These calculated values have been blurred a little, so none is exact

1. wurtzite GaN in P63mc, B on Ga's site next to Mn on Ga's site: approximate HSE06 E_CBM - E(+/0) 2.1 eV